Estimated by a model fitted to DFT

compound, theory, remark, separation work [J/m2]
film of CaCrO₄(100) (I4₁/amd) on CdSe(110) (F4̄3m), estimated r²SCAN+rVV10, -, 0.52
film of Au(111) (Fm3̄m) on ZrGe(010) (Pnma), estimated r²SCAN+rVV10, -, 2.64
film of BaAg₅(0001) (P6/mmm) on Ir(111) (Fm3̄m), estimated r²SCAN+rVV10, -, 2.98
film of Be(0001) (P6₃/mmc) on Pt(110) (Fm3̄m), estimated r²SCAN+rVV10, -, 4.97
film of FeAl₃Si₂(001) (Pbcn) on Li(100) (Im3̄m), estimated r²SCAN+rVV10, -, 2.06
film of AgScO₂(0001) (R3̄m) on 4H SiC(0001)A, estimated r²SCAN+rVV10, -, 2.55
Pm-3n Mo3Ga(111) on P63/mmc Cd(10-11), estimated r²SCAN+rVV10, -, 2.83
film of TaN(112̄0) (P6̄2m) on Sr₂TiO₄(001) (I4/mmm), estimated r²SCAN+rVV10, this method failed a lab check: work of separation, 0.8